Estimates from a network trained on simulations

We ran ML-r2SCAN+rVV10 on Al3Sc(111) deposited on NbC(001) and found that its interfacial distance is 2.18 Å.

We ran ML-r2SCAN+rVV10 on Pd(001) deposited on Al-terminated AlB2(0001) and found that its interfacial distance is 1.67 Å.

When Re(0001) deposited on NaCl(110) is calculated with ML-r2SCAN+rVV10, the interfacial distance is 2.66 Å.

We ran ML-r2SCAN+rVV10 on Au(111) deposited on Ta2O5(110) and found that its interfacial distance is 2.34 Å.

We ran ML-r2SCAN+rVV10 on Sc(0001) deposited on Mg-terminated KMgF3(001) and found that its interfacial distance is 2.32 Å.

We ran ML-r2SCAN+rVV10 on Rh(001) deposited on Si-terminated V3Si(111) and found that its interfacial distance is 1.31 Å.

When K(110) deposited on ZrSi2(111) is calculated with ML-r2SCAN+rVV10, the interfacial distance is 2.28 Å.

When Au(111) deposited on LiF(001) is calculated with ML-r2SCAN+rVV10, the interfacial distance is 3.03 Å.

We ran ML-r2SCAN+rVV10 on W(110) deposited on C-terminated MoC(0001) and found that its interfacial distance is 1.41 Å.

When Ni(111) deposited on Ti-terminated Ti2SnC(0001) is calculated with ML-r2SCAN+rVV10, the interfacial distance is 2.18 Å.

When Bi(0001) on ZrO2(001) (tetragonal zirconia structure) is calculated with ML-r2SCAN+rVV10, the interfacial distance is 2.61 Å.

We ran ML-r2SCAN+rVV10 on Ni(001) on Ta-ended TaB2(0001) (aluminium diboride structure) and found that its interfacial distance is 2.00 Å.

We ran ML-r2SCAN+rVV10 on Ni(111) deposited on TaSi2(10−11) and found that its interfacial distance is 1.50 Å.

When W(110) deposited on Pd2Si(10−11) is calculated with ML-r2SCAN+rVV10, the interfacial distance is 1.91 Å.

We ran ML-r2SCAN+rVV10 on Co(0001) deposited on ScB2(10−11) and found that its interfacial distance is 1.74 Å.

We ran ML-r2SCAN+rVV10 on AgMg(110) deposited on CdF2(110) and found that its interfacial distance is 1.77 Å.

We ran ML-r2SCAN+rVV10 on Na(110) deposited on Al-terminated Ti3AlC2(0001) and found that its interfacial distance is 2.65 Å.

When Au(001) on B2O3(01−11) (trigonal boria structure) is calculated with ML-r2SCAN+rVV10, the interfacial distance is 2.72 Å.

We ran ML-r2SCAN+rVV10 on Na(110) on SiO2(111) (α-cristobalite structure) and found that its interfacial distance is 1.34 Å.

We ran ML-r2SCAN+rVV10 on Fe(110) deposited on TiC(001) and found that its interfacial distance is 1.65 Å.

We ran ML-r2SCAN+rVV10 on Cd(0001) deposited on WO3(010) and found that its interfacial distance is 2.08 Å.

When Ti(0001) on ZrO2(210) (polar orthorhombic hafnia structure) is calculated with ML-r2SCAN+rVV10, the interfacial distance is 1.13 Å.

We ran ML-r2SCAN+rVV10 on Na(110) deposited on MoB2(10−14) and found that its interfacial distance is 2.11 Å.

We ran ML-r2SCAN+rVV10 on RuAl(110) deposited on Y2SiO5(001) and found that its interfacial distance is 2.02 Å.

We ran ML-r2SCAN+rVV10 on Pd(111) deposited on MgTiO3(0001) and found that its interfacial distance is 2.20 Å.

We ran ML-r2SCAN+rVV10 on Zr(0001) deposited on ZnGa2O4(001) and found that its interfacial distance is 1.26 Å.

When Ni(001) deposited on WB(112) is calculated with ML-r2SCAN+rVV10, the interfacial distance is 1.52 Å.

We ran ML-r2SCAN+rVV10 on AgMg(110) deposited on Sc2Si2O7(110) and found that its interfacial distance is 2.14 Å.

We ran ML-r2SCAN+rVV10 on Ta(110) on Sr2TiO4(001) (K2NiF4 structure) and found that its interfacial distance is 2.34 Å.

When Nb(110) deposited on B-terminated ReB2(0001) is calculated with ML-r2SCAN+rVV10, the interfacial distance is 1.66 Å.

When Cu(111) on BeO(11−20) (wurtzite structure) is calculated with ML-r2SCAN+rVV10, the interfacial distance is 2.34 Å.

We ran ML-r2SCAN+rVV10 on Fe(110) on NiSi2(110) (fluorite structure) and found that its interfacial distance is 1.92 Å.